Machine-learning estimates, not calculations

* rutile TiO2, W_Ti-Be_i complex: ML-estimated HSE06 binding energy for W_Ti(+1) + Be_i(+2) → W_Ti–Be_i(+3) 0.02 eV
* cubic diamond (C), Sc_C-Mn_i complex: estimated HSE06 binding energy (attraction positive) for Sc_C(0) + Mn_i(+2) → Sc_C–Mn_i(+2) 2.74 eV
* InGaZnO4 (P2/m), Hf_Ga-Li_Zn complex, an ordered alloy: ML-estimated HSE06 energy released by the reaction Hf_Ga(+1) + Li_Zn(0) → Hf_Ga–Li_Zn(+1) 0.15 eV
* monoclinic HfO2, substitutional Mo on the Hf site and a single Sn atom replacing Hf side by side: ML-predicted HSE06 (remark: shallow levels aren't counted) ε(-2/-3) above the valence band maximum 5.02 eV
* CaF2 (Fm-3m), Mo_i [+2], fluorite-type: ML-r2SCAN migration enthalpy 2.14 eV
* tungstenite (WS2) (P63/mmc), cadmium in place of one tungsten atom paired with a Li_i interstitial: ML-HSE06 binding energy of the 0 complex 0.69 eV
* wurtzite GaN, Fe on Ga's site next to Y on Ga's site: ML-estimated HSE06 energy released by the reaction Fe_Ga(0) + Y_Ga(0) + h⁺ → Fe_Ga–Y_Ga(+1) 0.13 eV
* wurtzite AlN (P63mc), Ca occupying one Al site paired with substitutional Sc on the Al site at nearest-neighbour distance: surrogate HSE06 fixed-charge binding energy (q = -1) -0.04 eV
* wurtzite ZnO (P63mc), Cu on Zn's site next to interstitial N: ML-predicted HSE06 binding energy (positive if they attract) (Cu_Zn(0) + N_i(+1) → Cu_Zn–N_i(+1)) 0.63 eV
* α-quartz SiO2, nearest-neighbor pair of interstitial Li and an As_Si substitution: ML-estimated HSE06 pair binding energy for a Fermi level at the valence band's top -1.31 eV
* zinc-blende SiGe (F-43m), S_Ge-Sn_Si pair, an ordered alloy: ML-estimated HSE06 (remark: shallow levels aren't counted) +1/0 transition level relative to the CBM (downward) 0.49 eV
* alpha-Al2O3 (R-3c), C on Al's site next to interstitial F: estimated HSE06 binding energy of the neutral pair 4.78 eV
* cubic Sc2O3 (Ia-3), nearest-neighbour pair of Sc at an interstitial site and substitutional C on the O site: ML-predicted HSE06 (remark: shallow levels aren't counted) ε(+7/+5) above the valence band maximum 1.95 eV
* bulk 2H-MoS2, Ti on Mo's site next to Y on Mo's site: ML-HSE06 pair binding energy for a Fermi level at the conduction band's bottom -1.42 eV
* litharge-type SnO, Sn vacancy paired with an extra, interstitial Cr atom: surrogate HSE06 binding energy with the Fermi level at mid-gap 3.02 eV
* cubic InP (F-43m), one Mg atom in place of a host In atom in the first coordination shell of substitutional Al on the In site: ML-estimated HSE06 binding energy for all-neutral constituents -0.01 eV